ML-r²SCAN predicts that a (-111)-oriented surface of Ca₂TaSi₆N₁₁ (space group #2) has an IP of 4.91 eV.
ML-r2SCAN+U+rVV10 predicts that a (02-27)-oriented surface of Al₂In₆GeO₁₄ (space group #166) has an IP of 6.39 eV.
ML-r²SCAN predicts that a (10-10)-oriented surface of Ba₃Ge₄Se (space group #186) has an IP of 2.89 eV.
ML-r²SCAN gives a (010)-oriented surface of LiCuNpSe₃ (space group #63) an IP of 4.53 eV.
ML-r2SCAN+rVV10 predicts that the (100) surface of VO2F (space group P21/c) has an IP of 9.07 eV.
ML-r²SCAN predicts that the (11-20) surface of CdErAl3GeO3N4 (space group P63mc) (remark: 4f levels left out) has an IP of 5.25 eV.
ML-r²SCAN gives a (110)-oriented surface of LaGaF₆ (space group #225) an IP of 9.25 eV.
ML-r2SCAN+rVV10 gives a (111)-oriented surface of Na₂CdRuO₄ (space group #10) an IP of 3.61 eV.
ML-r²SCAN predicts that a (010)-oriented surface of AgInTeSe (space group #9) has an IP of 5.57 eV.
ML-r²SCAN gives the (102) surface of Sr9As16Te9 (space group Pmn21) an IP of 4.31 eV.
ML-r²SCAN gives a (001)-oriented surface of inverse spinel NiGa₂O₄ (space group #74) an IP of 7.96 eV.
ML-r²SCAN gives a (103)-oriented surface of Rb₂CaF₄ (space group #139) an IP of 6.73 eV.
ML-r2SCAN+rVV10 predicts that a (100)-oriented surface of ordered Mg₀.₈Zn₀.₂S (space group #82) has an IP of 6.64 eV.
ML-r²SCAN predicts that the (0001) surface of Y2GeI2 (space group P-3m1) has an IP of 4.71 eV.
ML-r²SCAN predicts that the (010) surface of Zr4WMo7O32 (space group P1) has an IP of 8.53 eV.
ML-r2SCAN+rVV10 predicts that a (010)-oriented surface of Hf₂ZrO₆ (space group #29) has an IP of 7.58 eV.
ML-r²SCAN gives a (100)-oriented surface of Y₂AsO₅ (space group #2) an IP of 6.16 eV.
ML-r2SCAN+rVV10 predicts that a (130)-oriented surface of BaCdMgAs₂ (space group #36) has an IP of 3.72 eV.
ML-r²SCAN gives the (10-11) surface of Ge3Ir2Se3 (space group R-3) an IP of 5.00 eV.
ML-r2SCAN+rVV10 gives a (105)-oriented surface of BaRa₂Ge₃As₄N₂ (space group #109) an IP of 3.69 eV.
ML-r²SCAN gives a (10-1)-oriented surface of La₂Zr₃N₆ (space group #12) an IP of 3.49 eV.
ML-r²SCAN predicts that the (010) surface of Li5BO4 (space group Pbca) has an IP of 4.74 eV.
ML-r2SCAN+rVV10 predicts that a (30-1)-oriented surface of Lu₂Zr₄SnO₁₃ (space group #5) has an IP of 6.63 eV.
ML-r2SCAN+rVV10 gives a (101)-oriented surface of NaSrP (space group #62) an IP of 2.78 eV.
ML-r²SCAN predicts that a (010)-oriented surface of C₂H₆KN₄O₄P (space group #2) has an IP of 6.19 eV.
ML-r²SCAN gives a (001)-oriented surface of CsTePS₂O₄ (space group #111) an IP of 5.04 eV.
ML-r²SCAN gives a (010)-oriented surface of AgGePTe (space group #29) an IP of 4.99 eV.
ML-r²SCAN predicts that a (010)-oriented surface of BiW₂Se₃SF₂Cl (space group #2) has an IP of 5.43 eV.
ML-r2SCAN+rVV10 gives the (100) surface of Ba8Np3Ti2In3S24 (space group P21) an IP of 4.98 eV.
ML-r²SCAN predicts that a (01-18)-oriented surface of ordered MgTi₀.₅Zr₀.₅N₂ (space group #166) has an IP of 4.14 eV.
ML-r2SCAN+rVV10 predicts that a (010)-oriented surface of CaSc₂Se₄ (space group #2) has an IP of 5.48 eV.
ML-r²SCAN gives a (10-10)-oriented surface of MgNb₂O₆ (space group #150) an IP of 7.87 eV.